Surrogate-model predictions

[ML-predicted DFT-HSE06] zinc-blende InP, arsenic–lanthanum complex (As_In–La_In) (remark: shallow levels aren't counted): transition level ε(2+/+) measured down from the CBM = 0.77 eV
[ML-estimated DFT-HSE06] m-HfO2, sodium–niobium complex (Na_Hf–Nb_Hf) (remark: shallow levels aren't counted): transition level ε(0/2-) measured from the VBM = 1.38 eV
[ML-predicted DFT-HSE06] rock-salt MgO in Fm-3m, Cl_i migration, singly negative: migration barrier = 1.39 eV
[surrogate DFT-r2SCAN] BeO in P63mc, C migration by the vacancy mechanism, wurtzite, on O's site, paired with a vacancy of O, charge 0: migration barrier = 3.18 eV
[estimated DFT-HSE06] 4H-SiC in P63mc, Cl on C's site next to W on Si's site (remark: shallow levels aren't counted): transition level ε(2+/+) measured from the VBM = 2.06 eV
[ML-estimated DFT-HSE06] θ-Al2O3 in C2/m, Ta_i migration, triply positive: migration barrier = 1.74 eV
[estimated DFT-HSE06] c-Si, indium–nitrogen complex (In_Si–N_i): E_bind (In_Si^{-} + N_i^{0} ⇌ (In_Si-N_i)^{-}, positive if bound) = 0.47 eV
[ML-estimated DFT-HSE06] hexagonal La2O3, vacancy–cobalt complex (V_La–Co_i): E_bind (V_La^{3-} + Co_i^{+} ⇌ (V_La-Co_i)^{2-}, positive if bound) = 1.49 eV
[estimated DFT-HSE06] alpha-quartz SiO2 in P3221, germanium-for-silicon substitution adjacent to a vanadium interstitial (remark: shallow levels aren't counted): transition level ε(2+/+) measured from the VBM = 2.84 eV
[surrogate DFT-HSE06] h-BN in P63/mmc, vacancy of N next to interstitial vanadium (V, which isn't a vacancy): E_bind (V_N^{+} + vanadium_i^{2+} ⇌ (V_N-vanadium_i)^{3+}, positive if bound) = -0.97 eV
[surrogate DFT-r2SCAN] β-Si3N4 in P63/m, Ti_i migration, net charge 0: migration barrier = 0.54 eV
[surrogate DFT-HSE06] zinc-blende GaP in F-43m, hafnium–tellurium complex (Hf_Ga–Te_P): E_bind (Hf_Ga^{+} + Te_P^{+} + 2 e⁻ ⇌ (Hf_Ga-Te_P)^{0}, positive if bound) = -0.19 eV
[surrogate DFT-HSE06] sphalerite-type CdTe, iron-for-cadmium substitution adjacent to a vanadium interstitial: E_bind (Fe_Cd^{0} + vanadium_i^{+} ⇌ (Fe_Cd-vanadium_i)^{+}, positive if bound) = 0.37 eV
[ML-estimated DFT-HSE06] 2H-WSe2 in P63/mmc, Sn on W's site next to interstitial F (remark: shallow levels aren't counted): transition level ε(-/2-) measured down from the CBM = 0.67 eV
[estimated DFT-HSE06] HfZrO4 in Pc, magnesium–oxygen complex (Mg_Hf–O_i), an ordered alloy: E_bind (Mg_Hf^{0} + O_i^{0} ⇌ (Mg_Hf-O_i)^{0}, positive if bound) = 1.7 eV
[estimated DFT-r2SCAN] zinc-blende ZnS in F-43m, Ti_i migration, singly positive: migration barrier = 1.3 eV
[surrogate DFT-HSE06] beta-Ga2O3 in C2/m, Ag on Ga's site next to Zn on Ga's site (remark: shallow levels aren't counted): transition level ε(2-/3-) measured from the VBM = 2.49 eV
[surrogate DFT-HSE06] C in Fd-3m, Sn on C's site next to interstitial Na (remark: shallow levels aren't counted): transition level ε(+/-) measured down from the CBM = 0.21 eV
[estimated DFT-HSE06] wurtzite GaN in P63mc, scandium–oxygen complex (Sc_Ga–O_i): E_bind (Sc_Ga^{0} + O_i^{0} ⇌ (Sc_Ga-O_i)^{0}, positive if bound) = 0.56 eV
[estimated DFT-HSE06] CaF2 in Fm-3m, chlorine–silicon complex (Cl_F–Si_Ca): E_bind (Cl_F^{0} + Si_Ca^{2-} + e⁻ ⇌ (Cl_F-Si_Ca)^{3-}, positive if bound) = 1.46 eV
[surrogate DFT-HSE06] ZnTe in F-43m, interstitial Be next to interstitial K: E_bind (Be_i^{0} + K_i^{+} ⇌ (Be_i-K_i)^{+}, positive if bound) = 0.26 eV
[estimated DFT-HSE06] bixbyite In2O3 in Ia-3, C on O's site next to Li on In's site (remark: shallow levels aren't counted): transition level ε(4+/2+) measured from the VBM = 1.87 eV
[ML-DFT-r2SCAN] ZrO2 in P21/c, Se migration by the interstitial mechanism, monoclinic, charge 0: migration barrier = 1.85 eV
[ML-DFT-HSE06] tetragonal SrTiO3 in I4/mcm, boron–phosphorus complex (B_Ti–P_O): E_bind (Fermi level at the host's own trapped hole's level, positive if bound) = 2.03 eV
[ML-predicted DFT-HSE06] bixbyite Y2O3, germanium–iodine complex (Ge_Y–I_O): E_bind (Ge_Y^{-} + I_O^{+} ⇌ (Ge_Y-I_O)^{0}, positive if bound) = 1.49 eV
[estimated DFT-r2SCAN] bixbyite Sc2O3 in Ia-3, interstitial vanadium diffusion, doubly positive: migration barrier = 2.33 eV
[ML-estimated DFT-HSE06] 2H-AlN, magnesium–manganese complex (Mg_Al–Mn_Al) (remark: shallow levels aren't counted): transition level ε(+/0) measured from the VBM = 1.14 eV